Estimates, from a fitted model

IIRC the ML-estimated bandgap of K2La2Zr1.5Ti1.5O10 is around 3.25 eV. IIRC the ML-estimated bandgap of Tm3TlP2O8 is around 4.06 eV.